According to ML-r²SCAN+U, LiCu₃Ge₂O₆ (space group C2/m) (remark: without LO-TO splitting) has a highest optical phonon frequency at Γ of 755 1/cm. At the ML-DD-r²SCANH with spin-orbit coupling level, Cs₂K₈Ca₂MgCl₁₆ (space group P2₁2₁2₁) shows an estimated band-gap energy of 8.7 eV. According to ML-HSE06 + SOC, In0.4375Ga0.5625As0.75P0.25/Al0.8125Ga0.1875P on In0.3125Ga0.6875P(001) (remark: this method failed a lab check) has a conduction band lineup (Al₀.₈₁₂₅Ga₀.₁₈₇₅P measured from In₀.₄₃₇₅Ga₀.₅₆₂₅As₀.₇₅P₀.₂₅) of -0.1 eV. At the ML-r²SCAN level, RbLi₃Nb₂O₇ (space group I4/mmm) (remark: without LO-TO splitting) shows a highest optical phonon frequency at Γ of 860 1/cm. According to ML-r²SCAN+rVV10, amorphous Ge20As16Te57Se7 (remark: a learned potential made the glass) has a dens. of 5.2 g/cm3. At the ML-r²SCAN+rVV10 level, sodium(110) in contact with Ti-terminated 211 MAX-structured Ti₂GaC(0001) (remark: this method failed a lab check) shows a work of separation of 1.4 J m-2. At the ML-GGA-PBEsol level, Ta₄ZnB (space group P4/mcc) shows a modulus of rigidity of 132 GPa. According to ML-r²SCAN with HSE06 band edges, a chlorine substitutional on oxygen (Cl_O) in HgCd₂O₃ (space group R3̄m) (remark: further charges may be stable) has a trap level Et − Ev (+/0) of 1.3 eV.